compound  symmetry  case  method  remark  result
ZrW₂ (111) [Fd3̄m]/Ti₅Te₄ (110) [I4/m] stack  -  -  ML-r2SCAN+rVV10  this method failed a lab check  work of separation 2.61 J/m²
fcc aluminium  -  single silicon impurity atom  ML-DFT-r2SCAN  -  heat of solution from its element 0.66 eV
chalcopyrite-type BeSiP₂  -  Sb at the Si position  ML-r2SCAN with HSE06 band edges  further charges may be stable  transition level above valence band (+1/0) 1.70 eV
CoTiGeO5  C2/c  -  ML-DFT-HSE06  -  electronic permittivity 4.35
Y5Si3 on 3C-SiC(001)  -  -  ML-r2SCAN with HSE06 band edges  this method failed a lab check  electron barrier 0.39 eV
tetragonal BeZn₃Te₄  I4̄2m  Zn vacancy (V_Zn) diffusion, ion charge: 2, path: the easiest  ML-r2SCAN on a learned potential's paths  -  migration barrier 1.15 eV
Mg2Sc9PSe6S3  I4mm  -  ML-DFT-r2SCAN  -  estimated band gap 0.00 eV
orthorhombic hafnium vanadate  P2₁2₁2₁  (100) facet  ML-DFT-r2SCAN  -  ionization potential 8.63 eV
Pd3Co on amorphous HfSiO4  -  -  ML-DFT-r2SCAN  a learned potential made the glass  unrelaxed work of separation 0.79 J/m²
triclinic ThMgMnP₂O₈  P1  -  ML-r2SCAN+U  -  formation energy -2.97 eV/atom
glassy As–S (16 at.% As and 84 at.% S)  -  -  ML-DFT-HSE06  a learned potential made the glass  estimated gap without tail states 3.00 eV
Al2Cu4Ir3O15  P-6m2  (11-20) surface  ML-DFT-r2SCAN  -  surface energy 1.37 J/m2
Pd3P2S8  P-3m1  Ce on Pd's site  ML-DFT-HSE06  further charges may be stable  transition level above valence band (+1/0) 2.17 eV
a-La₀.₈Ta₀.₂O₁.₇–Ge interface  -  -  ML-r2SCAN with hybrid band edges  a learned potential made the glass; this method failed a lab check  electron barrier 2.83 eV
monoclinic iron trigallide  C2  -  ML-DFT-r2SCAN  -  formation energy -0.04 eV/atom
orthorhombic SnFe₂Mn₂Ta₂Si₄  Ibam  -  ML-DFT-r2SCAN  -  shear modulus 95 GPa
orthorhombic manganese(II) carbonate  Pnma  -  ML-r2SCAN+U  -  hole mass 4.6 m_e
orthorhombic Sn₄U₃Rb₆S₉O₉  P222₁  -  ML-DFT-r2SCAN  -  electronic permittivity by r2SCAN 4.28
hexagonal Al₅Sr₅Sb  P6̄m2  -  ML-r2SCAN+rVV10  -  estimated band gap 0.00 eV
largely disordered Pt₃Zr deposited on a-SiO₂  -  -  ML-DFT-r2SCAN  a learned potential made the glass  unrelaxed work of separation 1.74 J/m²
Cs4SnO4  P-43n  -  ML-r2SCAN+rVV10  -  bulk modulus 32.0 GPa
VS₂/1L ZrS₃  -  -  ML-r2SCAN+rVV10 with HSE06 band edges  this method failed a lab check  electron barrier 0.95 eV
rhombohedral Cd₈Si₉Po₃Se₂₈S₄  R32  Al at the S position, defect formation energy minimized over growth conditions  ML-r2SCAN+rVV10 with HSE06 band edges  further charges may be stable  formation energy with Fermi level in mid gap 2.66 eV
SrZr₀.₂₅Hf₀.₇₅O₃/BaTiO₃ heterostructure (substrate: AgTaO₃(001))  -  -  an ML model of a dielectric-dependent hybrid with spin–orbit coupling  this method failed a lab check  electron barrier from the first layer into the second -2.20 eV